We used a machine-learned model to estimate what the named method would give for every value below; these are not calculations or measurements. Some random noise has been added.

Using surrogate r²SCAN, we find that the segregation energy (negative when the best interface site is more stable than a site inside the semiconductor) for substitutional B at an interface site in the Fe<sub>3</sub>Si/Si(111) stack (remark: an idealized interface) is -0.1 eV.
According to surrogate r²SCAN, the solute segregation energy (energy with the dopant at its preferred interface site less that with it in the semiconductor) for the Mg-on-Si substitution located at the Si(110)/TiPt<sub>3</sub> boundary (remark: an idealized interface) equals -2.84 eV.
Our surrogate r²SCAN estimate of the interface segregation energy (lowest-energy interface site minus semiconductor bulk site) for the Al interstitial at the junction of a-SrO and SiGe(001) (remark: an idealized interface; a learned potential made the glass) is -3.1 eV.
Estimated segregation energy (energy change on moving the dopant from inside the semiconductor to its most stable interface site) for interstitial Ti at an interface site in the a-CaO/Si(001) stack (remark: an idealized interface; a learned potential made the glass) (surrogate r²SCAN): about -0.36 eV.
The dopant segregation energy for the Sc interstitial at the buried interface of a-Al<sub>0.5</sub>Ca<sub>0.5</sub>O<sub>0.91</sub>N<sub>0.23</sub>-covered Si<sub>3</sub>Ge(001) (remark: an idealized interface; a learned potential made the glass), according to surrogate r²SCAN, is about -2.0 eV.
According to surrogate r²SCAN, the bulk-to-interface segregation energy for one Ag atom in an interstitial position located at the SiGe(001)/Ta<sub>5</sub>Si<sub>3</sub> (relaxed from COD 1528331) boundary (remark: an idealized interface) equals about -2.7 eV.
The solute segregation energy (energy with the dopant at its preferred interface site less that with it in the semiconductor) that surrogate r²SCAN assigns to the Cl interstitial at the Ge(001) face beneath a layer of Zr (hcp) (remark: an idealized interface) is about -3.2 eV.
The short answer is that the surrogate r²SCAN interface segregation energy (lowest-energy interface site minus semiconductor bulk site) for a substitutional Se atom at an interface site in the Ag/Ge(110) stack (remark: an idealized interface) is about -2.2 eV.
For the YIn<sub>3</sub>/Si(110) interface with Ge at a site normally held by Si (remark: an idealized interface), the dopant segregation energy (best interface site relative to the semiconductor interior, negative if the interface is preferred) expected from surrogate r²SCAN is -0.12 eV.
